These calculated values have been blurred a little, so none is exact.

For P on Te's site next to a vacancy of Te in ZnTe (F-43m) (remark: the host may rearrange around P_Te–v_Te(-1); P_Te–v_Te can rearrange into a lower defect), the metastable (−/0) CTL above the VBM at the approximate r2SCAN meta-GGA level of theory is 0.6 eV.
At the approximate HSE06 hybrid DFT level, the metastable (2−/−) CTL above the VBM for the (V_Sr–Al_Ti) defect complex in antiferrodistortive strontium titanium oxide (remark: sensitive to the host's soft mode; the perfect host can distort, which the reference lacks) is 1.4 eV.
The approximate r2SCAN meta-GGA data give the metastable (2−/−) CTL above the VBM for the (Y_Zr–Ta_Hf) defect complex in hafnium zirconate (Pc, compositionally ordered alloy) as about 4.86 eV.
Using approximate r2SCAN meta-GGA, we find that the metastable (0/+) CTL above the VBM for Sn on Hf's site next to interstitial H in monoclinic HfO2 (P21/c) is 3.82 eV.
Approximate HSE06 hybrid DFT puts the metastable (3+/4+) CTL above the VBM for the (V_O–N_O) defect complex in rhombohedral perovskite lanthanum aluminum oxide at 0.78 eV.
